Surrogate-model predictions for materials that may not exist

When Ni2SnF6 (space group P2_1/c) is calculated with ML-r2SCAN + spin-orbit coupling, the spin splitting Δ_CB is 0.0 meV.
When CsAu2F7 (space group C2/c) is calculated with ML-r2SCAN + spin-orbit coupling, the spin splitting Δ_CB is 0.0 meV.
When K3PtHTe2O6Cl2 (space group Cmc2_1) is calculated with ML-r2SCAN + spin-orbit coupling, the spin splitting Δ_CB is 2.1 meV.
When B14H10N6S4Cd (space group Cc) is calculated with ML-r2SCAN + spin-orbit coupling, the spin splitting Δ_CB is 0.0 meV.
When LiMgNpS4 (space group Imma) is calculated with ML-r2SCAN + spin-orbit coupling, the spin splitting Δ_CB is 0.0 meV.
We ran ML-r2SCAN + spin-orbit coupling on C10H10Br8N2Te (space group P-1) and found that its spin splitting Δ_CB is 0.0 meV.
When CsPSeS2 (space group C2/m) is calculated with ML-r2SCAN + spin-orbit coupling, the spin splitting Δ_CB is 0.0 meV.
When K2TiF6 (space group P6_3mc) is calculated with ML-r2SCAN + spin-orbit coupling, the spin splitting Δ_CB is 0.0 meV.
We ran ML-r2SCAN + spin-orbit coupling on Mg5O4(OH)2 (space group P-3m1) and found that its spin splitting Δ_CB is 0.0 meV.
When TlAgCa2Cl6 (space group R3) is calculated with ML-r2SCAN + spin-orbit coupling, the spin splitting Δ_CB is 10.9 meV.
We ran ML-r2SCAN + spin-orbit coupling on Na5NpO6 (space group C2/m) and found that its spin splitting Δ_CB is 0.0 meV.
When N18H14O3 (space group P-1) is calculated with ML-r2SCAN + spin-orbit coupling, the spin splitting Δ_CB is 0.0 meV.
We ran ML-r2SCAN + spin-orbit coupling on Na2TiF6 (space group Fm-3m) and found that its spin splitting Δ_CB is 0.0 meV.
We ran ML-r2SCAN + spin-orbit coupling on BaMg2Al2N4 (space group Cm) and found that its spin splitting Δ_CB is 0.1 meV.
We ran ML-r2SCAN + spin-orbit coupling on Mg2NiBi6O15 (space group P2_1/c) and found that its spin splitting Δ_CB is 0.0 meV.
We ran ML-r2SCAN + spin-orbit coupling on Sr2GdIn3O8 (space group R3m) and found that its spin splitting Δ_CB is 0.0 meV.
We ran ML-r2SCAN + spin-orbit coupling on Cs3AuCl2 (space group I4/mmm) and found that its spin splitting Δ_CB is 0.0 meV.
We ran ML-r2SCAN + spin-orbit coupling on C10H16ClIr3O3 (space group P2_12_12_1) and found that its spin splitting Δ_CB is 5.6 meV.
When Ba2ScGaTe5 (space group Cmc2_1) is calculated with ML-r2SCAN + spin-orbit coupling, the spin splitting Δ_CB is 14.8 meV.
When K3YU2O9 (space group P-3m1) is calculated with ML-r2SCAN + spin-orbit coupling, the spin splitting Δ_CB is 0.0 meV.
We ran ML-r2SCAN + spin-orbit coupling on C7H8S3 (space group P-1) and found that its spin splitting Δ_CB is 0.0 meV.
When Cs4SiI3 (space group I-43m) is calculated with ML-r2SCAN + spin-orbit coupling, the spin splitting Δ_CB is 0.0 meV.
When Te16H14ClNO (space group P2_1) is calculated with ML-r2SCAN + spin-orbit coupling, the spin splitting Δ_CB is 15.8 meV.
We ran ML-r2SCAN + spin-orbit coupling on ReBr3 (space group R-3m) and found that its spin splitting Δ_CB is 0.0 meV.
When CaGaSbO5 (space group C2/c) is calculated with ML-r2SCAN + spin-orbit coupling, the spin splitting Δ_CB is 0.0 meV.
When Rb5CuAg3H10 (space group Pmn2_1) is calculated with ML-r2SCAN + spin-orbit coupling, the spin splitting Δ_CB is 0.2 meV.
When Mg3Rh2H12 (space group Cmcm) is calculated with ML-r2SCAN + spin-orbit coupling, the spin splitting Δ_CB is 0.0 meV.
When KAgPb2Cl6 (space group R3) is calculated with ML-r2SCAN + spin-orbit coupling, the spin splitting Δ_CB is 157.1 meV.
We ran ML-r2SCAN + spin-orbit coupling on Nb2Zn3S8 (space group Pbam) and found that its spin splitting Δ_CB is 0.0 meV.
When CaGe2O2N2 (space group C2/m) is calculated with ML-r2SCAN + spin-orbit coupling, the spin splitting Δ_CB is 0.0 meV.
When K4Ta3Ti4NbO20 (space group P1) is calculated with ML-r2SCAN + spin-orbit coupling, the spin splitting Δ_CB is 0.1 meV.
When ordered SiSe1.5S0.5 (space group Cm) is calculated with ML-r2SCAN + spin-orbit coupling, the spin splitting Δ_CB is 0.2 meV.